ordered Sr2Hg0.125Mg0.875P2 [P1] by ML-HSEsol => predicted band-gap energy 1.85 eV
AlRe3O12 [R3c] by ML-DFT (r2SCAN) => conduction-band effective mass 9.8 m0
Na6Be3Tl8Ge3S18 [Cm] by ML-r2SCANh (remark: without LO-TO splitting) => highest phonon wavenumber at q = 0 (without LO–TO splitting) 555 cm-1
Al3C2N [P3m1], C migration by the interstitial mechanism, charge: 2, path: the easiest by ML-r2SCAN on a learned potential's paths => migration barrier Em 0.99 eV
β-Ga2O3–β-Al1.25In0.5Ga0.25O3 heterointerface on a (010) β-Al1.5In0.25Ga0.25O3 substrate by an ML model of a dielectric-dependent hybrid + spin-orbit coupling (remark: this method failed a lab check) => electron barrier from β-Ga2O3 into β-Al1.25In0.5Ga0.25O3 0.35 eV
Mg6AgSn2 [P-3m1] by ML-DFT (r2SCAN) => plasma energy 4.82 eV
K2SnCl6 (111)/Si (100) heterojunction by ML-r2SCAN+rVV10 with HSE06 band edges => hole barrier from K2SnCl6 into Si -2.93 eV
Ba2Sb5O9 [P4/mmm], interchange of one Ba atom and one Sb atom, charge: 0 by ML-DFT (r2SCAN) => energy cost of swapping two nearby atoms 2.15 eV
Ge0.96875Sn0.03125/InAs0.125P0.875 on GaAs(001) by ML-HSE06 + spin-orbit coupling (remark: this method failed a lab check) => hole barrier from Ge0.96875Sn0.03125 into InAs0.125P0.875 0.77 eV
La2Pd4AuGe3 [P-4m2] by ML-DFT (r2SCAN) => enthalpy of formation -0.82 eV per atom
(21-31)-oriented Y2TiZn3 surface [R-3m] by ML-DFT (r2SCAN) => E_surf 1.40 J m-2
C [P63/mmc], dilute solid solution of copper by ML-r2SCAN+rVV10 => solution energy relative to the elemental solute 6.87 eV
Sr2PO3N [Pnma], erbium-on-strontium substitution by ML-r2SCAN with HSE06 band edges (remark: further charges may be stable; 4f levels left out) => transition level ε(+1/0) measured from the VBM 4.59 eV
(132)-oriented Ti6VZn5 surface [Cmmm] by ML-DFT (r2SCAN) => work function 4.35 eV
NaNb3O8 [Cm] by ML-DFT (r2SCAN) => enthalpy of formation -2.82 eV per atom
In0.25Al0.0625Ga0.6875As–ZnS1−xTex (x = 0.75) heterointerface on a (001) GaAs substrate by ML-HSE06 + spin-orbit coupling (remark: this method failed a lab check) => electron barrier from In0.25Al0.0625Ga0.6875As into ZnS0.25Te0.75 0.68 eV
NbAlO4 [I41/amd] by ML-r2SCAN, quasi-harmonic to first order => r2SCAN-calculated average linear thermal expansivity at T = 300 K 3.8 ppm/°C
double-layer GaSnTe by ML-r2SCAN+rVV10 (remark: this method failed a lab check) => separation work 0.243 J m-2
(31-2)-oriented Ga2SiS5 surface [C2/m] by ML-RPBE => Ead of H using RPBE 0.85 eV
GaAs1−xPx (x = 0.125)–AlxGa1−xAs (x = 0.625) heterointerface on a (110) GaAs substrate by ML-HSE06 + spin-orbit coupling (remark: this method failed a lab check) => electron barrier from GaAs0.875P0.125 into Al0.625Ga0.375As 0.25 eV
tellurium titanium germanium aluminum oxide glass (Ti/(Te+Ti+Ge+Al) = 0.27, Ge/(Te+Ti+Ge+Al) = 0.21, Al/(Te+Ti+Ge+Al) = 0.05) by ML-r2SCAN+rVV10 (remark: a learned potential made the glass) => formation energy per atom (E_form) -1.89 eV per atom
RbTiO(AsO4) [P1] by ML-DFT (r2SCAN) => hole effective mass mp* 5.9 m0
C7H8N2OS2 [P-1] by ML-r2SCAN+rVV10 => conduction-band effective mass 4.0 m0
Ag3FeTa2O8 [P21] by ML-hybrid DFT (HSE06) => predicted band-gap energy 2.94 eV